## HfRhCuSn [P21/m]
ML-r2SCAN meta-GGA results
ρ(300 K): 48 μΩ·cm

## La2NdRh3 [P4/mmm]
ML-r2SCAN meta-GGA results
ρ(300 K): 21 μΩ·cm

## Li4CoH6 [#128]
ML-r2SCAN meta-GGA results
ρ(300 K): 21 μΩ·cm

## Sr2LaAgSn3Pd8Rh4 [#115]
ML-r2SCAN meta-GGA results
ρ(300 K): 32 μΩ·cm

## Mo4Al17 [#15]
ML-r2SCAN meta-GGA results
ρ(300 K): 54 μΩ·cm

## CaYSnGeRu2 [#12]
ML-r2SCAN meta-GGA results
ρ(300 K): 67 μΩ·cm

## Ni9Ir35Pt2 [#186]
ML-r2SCAN meta-GGA results
ρ(300 K): 44 μΩ·cm

## SmFe2Ga8 [#55]
ML-r2SCAN meta-GGA results
ρ(300 K): 78 μΩ·cm